# Estimates from a network trained on simulations for real and hypothetical materials

Crystal  Symmetry  Method  Remark  Minimum lattice thermal conductivity [W/(m K)]
yttrium hafnium oxide Y₂HfO₅  No. 62  ML-r²SCAN  -  1.30
zirconium platinum silver silicide Zr₂Pt₃AgSi₄  No. 123  ML-r²SCAN  probably metallic, and in good metals electrons carry most of the heat  0.88
Al₄As₂O₉  No. 55  ML-r²SCAN  -  1.87
Al₉As₈N  No. 157  ML-r²SCAN  -  0.98
Sc₃As₂Te  No. 71  ML-r²SCAN  probably metallic, and in good metals electrons carry most of the heat  0.85
lanthanum gallium indium germanide LaGaInGe  No. 47  ML-r²SCAN  probably metallic, and in good metals electrons carry most of the heat  0.578
Ba-Pt-Ni compound BaPt₂Ni₃  No. 191  ML-r²SCAN  probably metallic, and in good metals electrons carry most of the heat  0.716
La-Y-Fe-Sn compound La₃YFe₂Sn₂  No. 40  ML-r²SCAN  probably metallic, and in good metals electrons carry most of the heat  0.480
indium selenide In₅Se₄  No. 62  ML-r2SCAN+rVV10  probably metallic, and in good metals electrons carry most of the heat  0.372
Y2CuS  Cmcm  ML-r²SCAN  probably metallic, and in good metals electrons carry most of the heat  0.757
SrSi₂O₅  No. 64  ML-r²SCAN  -  1.90
Fe-Os compound Fe₄Os  No. 87  ML-r²SCAN  probably metallic, and in good metals electrons carry most of the heat  1.16
Zn-In-Cu-Au compound Zn₂In₂Cu₃Au  No. 97  ML-r²SCAN  probably metallic, and in good metals electrons carry most of the heat  0.621
hafnium carbide Hf₂C  No. 62  ML-r²SCAN  probably metallic, and in good metals electrons carry most of the heat  0.85
C₆H₈N₄O₂  No. 14  ML-r2SCAN+rVV10  -  1.31
Nb3Pd2Cu  P4/mmm  ML-r²SCAN  probably metallic, and in good metals electrons carry most of the heat  0.95
calcium manganese sulfide Ca₂MnS₃  No. 62  ML-r²SCAN  -  0.86
H₂₇C₁₄S₂N₂O₈  No. 1  ML-r2SCAN+rVV10  -  1.14
CsRuO₆Cl  No. 1  ML-r²SCAN  -  0.419
CuC₃N₇H₂  No. 2  ML-r2SCAN+rVV10  -  0.94
Ta-Ag-Zn compound TaAg₂Zn  No. 123  ML-r²SCAN  probably metallic, and in good metals electrons carry most of the heat  0.698
Sn₅H₁₀Hf₂O  No. 9  ML-r2SCAN+rVV10  -  0.573
strontium zinc germanide SrZn₄Ge₃  No. 123  ML-r²SCAN  probably metallic, and in good metals electrons carry most of the heat  0.689
La-Mn compound La₃Mn₄  No. 139  ML-r²SCAN  probably metallic, and in good metals electrons carry most of the heat  0.467